Ge2La3O14SbZn3 [P321] was studied in ML-r2SCAN, where its longitudinal sound speed equals 5.4 km/s.

Within ML-r2SCAN, Rh4Zn3Zr [R-3m] is found to have a longitudinal sound speed of 5.3 km/s.

Nb2P3Ti2 [P-6m2] was studied in ML-r2SCAN, where its longitudinal sound speed equals 7.2 km/s.

AuS3SrY [Cmcm] was studied in ML-r2SCAN, where its longitudinal sound speed equals 3.9 km/s.

Within ML-r2SCAN, Al2FePt3 [P4/mmm] is found to have a longitudinal sound speed of 4.8 km/s.

BaFeGaSr [R3m] was studied in ML-r²SCAN+rVV10, where its longitudinal sound speed equals 2.6 km/s.

Al17Ca4Cu12Pt15 [P3m1] was studied in ML-r2SCAN, where its longitudinal sound speed equals 4.5 km/s.

Within ML-r2SCAN, La2AlCo2Te4Ir2 [P3m1] is found to have a longitudinal sound speed of 3.6 km/s.

Na2ZrO3 [C2/c] was studied in ML-r2SCAN, where its longitudinal sound speed equals 6.5 km/s.

Ga4La2O9 [P-1] was studied in ML-r2SCAN, where its longitudinal sound speed equals 5.4 km/s.

Within ML-r2SCAN, GaHfO6Sb [P-31c] is found to have a longitudinal sound speed of 6.7 km/s.

Within ML-r2SCAN, ScSr3 [Imm2] is found to have a longitudinal sound speed of 3.1 km/s.

ScCuIn2 [Cmcm] was studied in ML-r2SCAN, where its longitudinal sound speed equals 4.3 km/s.

AgSb [P63/mmc] was studied in ML-r2SCAN, where its longitudinal sound speed equals 3.4 km/s.

Within ML-r2SCAN, NNi2Sn2Sr2 [C2/m] is found to have a longitudinal sound speed of 3.9 km/s.

Al2CoTi6 [P-62m] was studied in ML-r2SCAN, where its longitudinal sound speed equals 6.8 km/s.

Ta5Cr4Ni [P4/mmm] was studied in ML-r2SCAN, where its longitudinal sound speed equals 4.8 km/s.

Within ML-r2SCAN, Al4Sn2W15 [P-6m2] is found to have a longitudinal sound speed of 4.9 km/s.

Hg4SeTe3 [R3m] was studied in ML-r²SCAN+rVV10, where its longitudinal sound speed equals 2.7 km/s.

Nb8Cr [I4/mmm] was studied in ML-r2SCAN, where its longitudinal sound speed equals 4.8 km/s.

Within ML-r2SCAN, RuTaW4 [P4mm] is found to have a longitudinal sound speed of 5.2 km/s.

AgBi2F2O5Te [P-1] was studied in ML-r2SCAN, where its longitudinal sound speed equals 3.5 km/s.

Within ML-r2SCAN, Ag6Sr2Y [P6/mmm] is found to have a longitudinal sound speed of 3.3 km/s.

Within ML-r2SCAN, Gd3MgZn7P3O8 [P4/nmm] is found to have a longitudinal sound speed of 5.4 km/s.

Ag4CuP5 [P4/mmm] was studied in ML-r2SCAN, where its longitudinal sound speed equals 4.6 km/s.

Within ML-r2SCAN, Hf3NbSc2 [P4/mmm] is found to have a longitudinal sound speed of 4.0 km/s.

AcBa2Ir3O12 [R-3m] was studied in ML-r2SCAN, where its longitudinal sound speed equals 4.7 km/s.

Hf2PdPtGa2Al2 [P-4m2] was studied in ML-r2SCAN, where its longitudinal sound speed equals 4.5 km/s.

Within ML-r2SCAN, Al3Sc2Zn3 [Pm] is found to have a longitudinal sound speed of 5.8 km/s.

Within ML-r2SCAN, N3TiV12 [P-1] is found to have a longitudinal sound speed of 7.5 km/s.

Cu4PdZn [C2/m] was studied in ML-r2SCAN, where its longitudinal sound speed equals 4.8 km/s.

Hf2Ta4W3 [P-3m1] was studied in ML-r2SCAN, where its longitudinal sound speed equals 4.2 km/s.